ML estimates for materials that may not exist

ML-r2SCAN+rVV10 predicts that tetragonal YSi2(001) on top of cubic ZrO2(111) (remark: this method failed a lab check) has a work of separation of 0.82 J/m².
ML-r2SCAN+rVV10 predicts that PrSF(001) on top of KPrTe2(10-14) (remark: this method failed a lab check) has a work of separation of 0.63 J/m².
ML-r2SCAN+rVV10 gives YP(100) on top of CuAlSe2(101) (remark: this method failed a lab check) a work of separation of 0.68 J/m².
ML-r2SCAN+rVV10 gives TiW(100) [bcc (100)] on top of Zn(0001) (remark: this method failed a lab check) a work of separation of 3.13 J/m².
ML-r2SCAN+rVV10 predicts that TaAs(001) on top of Bi2Ti4O11(201) (remark: this method failed a lab check) has a work of separation of 2.95 J/m².
ML-r2SCAN+rVV10 predicts that C2/c Pd5B2(100) on Pnma CaTiO3(100) (remark: this method failed a lab check) has a work of separation of 1.34 J/m².
ML-r2SCAN+rVV10 predicts that AlInP2(100) [zincblende (110)] on top of Ge3N4(10-10) (remark: this method failed a lab check) has a work of separation of 1.98 J/m².
ML-r2SCAN+rVV10 predicts that CaSb2O6(10-12) on top of SiC(110) (F-43m) (remark: this method failed a lab check) has a work of separation of 2.50 J/m².
ML-r2SCAN+rVV10 predicts that cubic ZrO2(110) on top of orthorhombic CsPbBr3(010) (remark: this method failed a lab check) has a work of separation of 0.87 J/m².
ML-r2SCAN+rVV10 predicts that Au(111) on top of ScCl3(0001) (remark: this method failed a lab check) has a work of separation of 0.29 J/m².
ML-r2SCAN+rVV10 gives TaO2(100) on top of K2S(111) (remark: this method failed a lab check) a work of separation of 0.32 J/m².
ML-r2SCAN+rVV10 gives InSe(0001) (P6_3/mmc) on top of ZrCoBi(100) (remark: this method failed a lab check) a work of separation of 1.09 J/m².
ML-r2SCAN+rVV10 gives P63/mmc TlInS2(0001) on Pm-3m SrZrO3(100) (remark: this method failed a lab check) a work of separation of 0.43 J/m².
ML-r2SCAN+rVV10 predicts that Nb(110) on top of TiSb2(101) (remark: this method failed a lab check) has a work of separation of 3.07 J/m².
ML-r2SCAN+rVV10 gives hexagonal MoS2(0001) on top of AlGaAs2(001) [zincblende (100)] (remark: this method failed a lab check) a work of separation of 0.34 J/m².
ML-r2SCAN+rVV10 gives Pt(110) on top of monoclinic BiVO4(010) (remark: this method failed a lab check) a work of separation of 1.26 J/m².
ML-r2SCAN+rVV10 predicts that RbF(100) on top of CrSBr(001) (remark: this method failed a lab check) has a work of separation of 0.16 J/m².
ML-r2SCAN+rVV10 gives MoSi2(001) on top of RbO(011) (remark: this method failed a lab check) a work of separation of 0.45 J/m².
ML-r2SCAN+rVV10 predicts that Hf3Ge2(111) on top of BP(110) (remark: this method failed a lab check) has a work of separation of 3.04 J/m².
ML-r2SCAN+rVV10 predicts that hexagonal BN(0001) on top of Bi2Se3(0001) (remark: this method failed a lab check) has a work of separation of 0.28 J/m².
ML-r2SCAN+rVV10 predicts that I4/mmm TiAl3(112) on F-43m BeS(110) (remark: this method failed a lab check) has a work of separation of 0.81 J/m².
ML-r2SCAN+rVV10 predicts that C2/c ZnSiO3(110) on P4/nmm BiOF(001) (remark: this method failed a lab check) has a work of separation of 0.69 J/m².
ML-r2SCAN+rVV10 predicts that TaRu(101) on top of Sr2ZnN2(001) (remark: this method failed a lab check) has a work of separation of 1.96 J/m².
ML-r2SCAN+rVV10 predicts that BiOI(001) on top of Tm2O2S(0001) (remark: this method failed a lab check) has a work of separation of 0.30 J/m².